Surrogate-model predictions

At the ML-r²SCAN+rVV10 level, Sc(0001) in contact with VC(110) (remark: this method has passed no lab check, and failed one on pairs that react) shows a work of separation of 5.29 J m-2.
According to ML-r²SCAN+rVV10, a β′-NbRu(101)/trigonal PtSe2(0001) stack has a work of separation of 2.03 J m-2.
According to ML-r²SCAN+rVV10, a cubic LaPb3(100)/β-PbF2(111) stack (remark: this method failed a lab check: work of separation) has a work of separation of 0.93 J m-2.
According to ML-r²SCAN+rVV10, a rock-salt HgPo(100)/NaTl-type LiGa(110) stack has a work of separation of 1.45 J m-2.
At the ML-r²SCAN+rVV10 level, a body-centered tetragonal In(110)/bcc Nb(110) stack shows a work of separation of 2.63 J m-2.
At the ML-r²SCAN+rVV10 level, an orthorhombic P(010)/orthorhombic CaBr2(110) stack shows a work of separation of 0.18 J m-2.
At the ML-r²SCAN+rVV10 level, a β-Ta2N(10-10)/hexagonal Ti3Se4(10-10) stack shows a work of separation of 2.01 J m-2.
According to ML-r²SCAN+rVV10, a hexagonal Sr(0001)/trigonal Ta2C(0001) stack has a work of separation of 2.08 J m-2.
According to ML-r²SCAN+rVV10, a cubic PdCu3(100)/hexagonal Ti(0001) stack has a work of separation of 4.72 J m-2.
According to ML-r²SCAN+rVV10, a tetragonal TiH2(112)/tetragonal CoPt(100) stack has a work of separation of 3.69 J m-2.
At the ML-r²SCAN+rVV10 level, Cmce Ga(111) on Pnma Nb2C(011) shows a work of separation of 2.82 J m-2.
At the ML-r²SCAN+rVV10 level, a tetragonal MoSi2(001)/hexagonal Zr(10-11) stack shows a work of separation of 4.07 J m-2.
At the ML-r²SCAN+rVV10 level, P6/mmm TiB2(0001) on F-43m CdTe(111)B (remark: this method failed a lab check: work of separation) shows a work of separation of 2.85 J m-2.
According to ML-r²SCAN+rVV10, a tetragonal W5Si3(110)/zinc-blende AlSb(110) stack (remark: this method failed a lab check: work of separation) has a work of separation of 2.29 J m-2.
According to ML-r²SCAN+rVV10, a tetragonal CoPt(100)/rhombohedral BiAlO3(11-20) stack (remark: this method failed a lab check: work of separation) has a work of separation of 2.36 J m-2.
At the ML-r²SCAN+rVV10 level, Mg(0001) on C(110) (diamond structure) (remark: this method failed its lab check) shows a work of separation of 2.89 J m-2.
According to ML-r²SCAN+rVV10, Ag(001) on Ni2Si(100) (Co2Si structure) (remark: this method has passed no lab check, and failed one on pairs that react) has a work of separation of 2.34 J m-2.
At the ML-r²SCAN+rVV10 level, Au(001) in contact with B-terminated MoB2(0001) (remark: this method has passed no lab check, and failed one on pairs that react) shows a work of separation of 2.44 J m-2.
According to ML-r²SCAN+rVV10, a tetragonal Fe2B(001)/orthorhombic Ru5Si3(010) stack has a work of separation of 4.28 J m-2.
At the ML-r²SCAN+rVV10 level, an orthorhombic Ni2Ge(001)/cuprite Cu2O(110) stack (remark: this method failed a lab check: work of separation) shows a work of separation of 2.55 J m-2.
According to ML-r²SCAN+rVV10, a fcc Al(110)/hexagonal Pt2B(10-10) stack has a work of separation of 3.11 J m-2.
At the ML-r²SCAN+rVV10 level, P63/mmc ZrNi3(10-10) on Pm-3n W(110) shows a work of separation of 5.21 J m-2.
According to ML-r²SCAN+rVV10, La(111) in contact with LiTaO3(10−10) (remark: this method failed a lab check: a work of adhesion's change between two substrates) has a work of separation of 1.68 J m-2.
According to ML-r²SCAN+rVV10, a rhombohedral Ba3Nb2O8(0001)/trigonal MgCl2(0001) stack has a work of separation of 0.25 J m-2.
According to ML-r²SCAN+rVV10, Cmcm ZrSi(010) on P63/mmc Ti(0001) has a work of separation of 4.34 J m-2.
According to ML-r²SCAN+rVV10, I4/m Ta4N5(100) on I4/mmm Rb2CaH4(001) (remark: this method failed a lab check: work of separation) has a work of separation of 0.97 J m-2.
According to ML-r²SCAN+rVV10, a rhombohedral SrSn2As2(0001)/vacancy-ordered double perovskite Cs2ZrCl6(110) stack (remark: this method failed a lab check: work of separation) has a work of separation of 0.2 J m-2.
At the ML-r²SCAN+rVV10 level, a hcp Tl(10-10)/bcc Mo(111) stack shows a work of separation of 2.22 J m-2.
According to ML-r²SCAN+rVV10, a hcp Os(10-10)/perovskite CaSnO3(010) stack (remark: this method failed a lab check: work of separation) has a work of separation of 2.23 J m-2.
According to ML-r²SCAN+rVV10, I4/mmm Sr4P2O(101) on R-3c RhF3(01-12) has a work of separation of 2.52 J m-2.
According to ML-r²SCAN+rVV10, an orthorhombic Ru4Si3(001)/hexagonal Mo2GaC(0001) stack has a work of separation of 5 J m-2.
At the ML-r²SCAN+rVV10 level, P4/mmm TiAl(101) on Cmc21 Gd3GaO6(110) (remark: this method failed a lab check: work of separation) shows a work of separation of 1.56 J m-2.